Estimated by a model fitted to DFT

crystal  space group  case  theory  remark  result
β-Si3N4  -  complex of a single Ge atom replacing Si and Sr substituting for Si at nearest-neighbour separation  estimated HSE06  -  binding energy when E_F lies at the conduction band's bottom -2.08 eV
molybdenite (MoS2)  P63/mmc  N at an interstitial site as a nearest neighbour of a single O interstitial  ML-predicted HSE06  -  energy lowering upon pairing, N_i(0) + O_i(0) → N_i–O_i(0) 0.58 eV
InGaZnO4  P2/m  Hf on Zn's site next to Ti on In's site, an ordered alloy  ML-HSE06  -  binding energy (positive if they attract) (Hf_Zn(+2) + Ti_In(+1) → Hf_Zn–Ti_In(+3)) -0.36 eV
TiN  Fm-3m  Pd substituting N and migrating via a N vacancy, rock-salt  estimated r2SCAN  -  diffusion barrier 3.35 eV
hexagonal La2O3  -  one N atom in place of a host O atom paired with Ba occupying one La site at nearest-neighbour distance  ML-estimated HSE06  -  binding energy (positive if they attract) (Ba_La(-1) + N_O(+5) → Ba_La–N_O(+4)) 1.15 eV
monoclinic HfO2  -  substitutional Ba on the Hf sublattice next to Li in place of one Hf atom  ML-HSE06  shallow levels aren't counted  thermodynamic charge transition level (-1/-3) from the valence band 1.96 eV
α-quartz SiO2  -  Li occupying one Si site and substitutional Mg on the Si site on neighbouring sites  surrogate HSE06  -  complex binding energy for total charge -1 3.39 eV
diamond-cubic Ge  Fd-3m  B on Ge's site next to Ti on Ge's site  ML-predicted HSE06  -  charge-neutral pair binding energy 0.1 eV